According to ML-r²SCAN with HSE06 band edges, NiB on H-terminated diamond(111) (remark: this method failed a lab check) has a Φ$_{Bn}$ of 4.72 eV.
At the ML-HSE06 + SOC level, the interface of Al$_{0.5}$Ga$_{0.5}$As$_{0.5}$P$_{0.5}$ with Al$_{0.25}$Ga$_{0.75}$As, pseudomorphic on Ge(001) (remark: this method failed a lab check) shows a valence-band edge of Al$_{0.5}$Ga$_{0.5}$As$_{0.5}$P$_{0.5}$ above that of Al$_{0.25}$Ga$_{0.75}$As of -0.30 eV.
At the ML-r2SCAN level, Co$_9$Zn$_4$Sn$_5$ (space group P$\bar{3}$m1, no. 164) shows a plasma energy of 3.28 eV.
According to an ML model of a dielectric-dependent hybrid + SOC, the interface of LaLuO$_3$ with PbZrO$_3$, pseudomorphic on SrZr$_{0.75}$Sn$_{0.25}$O$_3$(001) (remark: this method failed a lab check) has a valence-band edge of LaLuO$_3$ above that of PbZrO$_3$ of -0.38 eV.
At the ML-r2SCAN level, Ba$_3$Ti$_2$GeN$_6$ (space group P2$_1$/c, no. 14) shows a formation energy from the elements of -1.27 eV atom⁻¹.
At the ML-r²SCAN on a learned potential's paths level, nitrogen diffusion via vacancies in N (space group P6$_3$/mmc, no. 194) (path: the easiest) shows a migration energy barrier of 0.47 eV.
According to an ML model of a dielectric-dependent hybrid + SOC, β-AlIn0.25Ga0.75O3/β-Al1.5In0.25Ga0.25O3 on β-Al0.5Ga1.5O3(001) (remark: this method failed a lab check) has a valence-band edge of β-AlIn$_{0.25}$Ga$_{0.75}$O$_3$ above that of β-Al$_{1.5}$In$_{0.25}$Ga$_{0.25}$O$_3$ of 0.17 eV.
At the ML-r²SCAN+rVV10 level, K$_{15}$In$_2$CuBr$_{17}$Cl$_3$ (space group I4mm, no. 107) shows a shear elastic modulus of 8.2 GPa.
At the ML-r²SCAN+rVV10 level, amorphous GaTeSe (atomic ratio Ga:Te:Se = 20:40:40) (remark: a learned potential made the glass) shows a Young's modulus of 22.3 GPa.
At the ML-r²SCAN+rVV10 level, amorphous B72Ge19Zr9 oxide (remark: a learned potential made the glass) shows a Young's modulus of 36.0 GPa.
At the ML-r²SCAN+rVV10 level, amorphous tellurium magnesium oxide (Mg/(Te+Mg) = 0.42) (remark: a learned potential made the glass) shows a formation energy E$_f$ of -1.75 eV atom⁻¹.
According to ML-r²SCAN+rVV10, IrO$_2$(110) on top of MgAg(110) (remark: this method failed a lab check) has a work of interfacial separation of 2.95 J/m^2.
At the ML-r²SCAN+U level, Sr2Mg3Be5Pt15O40 (space group Fm-3m) shows a m$_h$* of 3.8 m_e.
According to ML-r2SCAN, a dilute W solute in Pd (space group Fm-3m) has a solution energy relative to the elemental solute of -0.84 eV.
At the ML-r2SCAN level, the (20-1) surface of Nb2MoO7 (space group C2/c) shows a WF of 5.22 eV.
At the ML-r2SCAN level, NbAl$_9$AsH$_3$O$_{20}$ (space group P1, no. 1) shows an ε$_∞$ (r2SCAN) of 3.33.
According to ML-r2SCAN, Cu$_{18}$Ni$_8$Sn (space group Im$\bar{3}$m, no. 229) has a predicted band-gap energy of 0.00 eV.
At the ML-r²SCAN+rVV10 level, WSe$_2$(0001) on top of Ru$_4$Si$_3$(001) (remark: this method failed a lab check) shows a work of interfacial separation of 0.85 J/m^2.
At the ML model of the study of a defect (r²SCAN+rVV10, against HSE06's band edges) level, interstitial C in Cd3Te2S (space group Cc) (remark: further charges may be stable) shows a defect formation energy at mid-gap under the most favorable growth conditions of 4.88 eV.
According to an ML model of a learned potential, amorphous LaSrON (37.7 at.% La, 7.2 at.% Sr, 38.1 at.% O and 17.1 at.% N) has a mass per unit volume of 5.31 g/cm3.
According to ML-r2SCAN, Sr$_4$ZnTiNb$_2$O$_{12}$ (space group I4$_1$/amd, no. 141) has a m$_h$* of 1.31 m_e.
At the ML-r²SCAN+rVV10 level, amorphous tin aluminum zinc indium oxide (Al/(Sn+Al+Zn+In) = 0.22, Zn/(Sn+Al+Zn+In) = 0.14, In/(Sn+Al+Zn+In) = 0.12) (remark: a learned potential made the glass) shows a Young's modulus of 130 GPa.
According to ML-HSE06, CsPO$_3$ (space group P$\bar{1}$, no. 2) has a predicted band-gap energy of 6.73 eV.
At the ML-r²SCAN+rVV10 level, bilayer CuCl (remark: this method failed a lab check) shows an interlayer separation energy of 0.292 J/m^2.